crystal, symmetry, system, method, remark, result
Hf(0001) on MoB(112) (α-MoB structure), -, -, ML-r²SCAN+rVV10, this method failed a lab check, separation work 4.72 J/m²
melt-quenched amorphous Si0.7La0.22Mg0.08O1.81, -, -, ML-r2SCAN, a learned potential made the glass, per-atom formation energy -3.10 eV atom⁻¹
Dy0.5Zr0.5O1.5N0.17/Ge interface, -, -, ML-r²SCAN with hybrid band edges, a learned potential made the glass; this method failed a lab check; 4f levels left out, CBM of the insulator relative to the semiconductor 2.21 eV
NbRu(101)/Sr2Ge(001), -, -, ML-r²SCAN+rVV10 with HSE06 band edges, this method failed a lab check, electron barrier height 0.41 eV
"interface of KTaxSb1−xO3 (x = 0.5) with BiGaO3, coherently strained to (001)-oriented CaTiO3", -, -, an ML model of a dielectric-dependent hybrid + spin-orbit coupling, this method failed a lab check, CBM of the second layer relative to the first layer -0.68 eV
PbSe(111)/Bi2Te2S(0001) junction, -, -, ML-r²SCAN+rVV10 with HSE06 band edges, -, VBM of the film relative to the substrate 1.09 eV
WCaSr2N4, "Fddd, orthorhombic", "Ca vacancy (V_Ca) diffusion, ion charge: 2, path: the easiest", ML-HSE06 on a learned potential's paths, -, E_mig 2.39 eV
As2Te2Se, "R-3m, rhombohedral", F_Te defect, "an ML model of the study of a defect (r²SCAN+rVV10, against HSE06's band edges)", further charges may be stable, "E_form (mid-gap Fermi level, growth conditions favoring the defect) 0.95 eV"
Ta/c-BN(001) metal-semiconductor junction, -, -, ML-r2SCAN, -, energy per unit interface area 3.10 J/m²
Au2O3, I4/mcm, -, ML-r2SCAN, -, formation energy -0.06 eV atom⁻¹
Zn in the W matrix (T = 800 K), -, -, ML-r2SCAN, -, GB segregation free energy -0.89 eV
MgN2O6, "R-3, rhombohedral", -, ML-r2SCAN, -, effective mass of electrons 7.9 m_e
AcGe, "Cmcm, orthorhombic", -, ML-r2SCAN, -, electron-phonon resistivity at 300 K 55 uOhm cm
"interface of In0.5Al0.5As0.875P0.125 with In0.8125Ga0.1875As0.1875P0.8125, coherently strained to (001)-oriented GaAs", -, -, ML-HSE06 + spin-orbit coupling, this method failed a lab check, VBM of the first layer relative to the second layer 0.05 eV
ZrGa3CN3, "Pm, monoclinic", (010) surface, ML-r2SCAN, -, ionisation energy 4.58 eV
double perovskite Ti2MnCaO6, "P42mc, tetragonal", -, ML-r²SCAN+U, -, estimated band gap 1.67 eV